Machine-learning estimates, not calculations

P6/mmm TaB2(0001) on P-3m1 BaMg2Sb2(0001) was studied in ML-predicted r2SCAN+rVV10 (remark: this method failed a lab check: work of separation), where its work of separation equals 2.16 J/m². Within ML-predicted r2SCAN+rVV10, La(001) on Zr-ended Zr2SnC(0001) (211 MAX structure) (remark: this method has passed no lab check, and failed one on pairs that react) is found to have a work of separation of 2.32 J/m². Within ML-predicted r2SCAN+rVV10, Pm-3m Ba3SnO(100) on Fd-3m YRh2(100) is found to have a work of separation of 2.49 J/m². rhombohedral KLuS₂(101̄4)/rhombohedral BiI₃(011̄2) was studied in ML-predicted r2SCAN+rVV10, where its work of separation equals 0.48 J/m². tetragonal YSi₂(001)/face-centered cubic Ag(110) was studied in ML-predicted r2SCAN+rVV10, where its work of separation equals 2.16 J/m². tetragonal W₂B(001)/cubic LaAlO₃(100) was studied in ML-predicted r2SCAN+rVV10 (remark: this method failed a lab check: work of separation), where its work of separation equals 2.83 J/m². cubic LaSn₃(100)/orthorhombic Na₃AgO₂(001) was studied in ML-predicted r2SCAN+rVV10 (remark: this method failed a lab check: work of separation), where its work of separation equals 0.91 J/m². Within ML-predicted r2SCAN+rVV10, cubic Ir(110)/orthorhombic PtF₄(100) (remark: this method failed a lab check: work of separation) is found to have a work of separation of 2.07 J/m².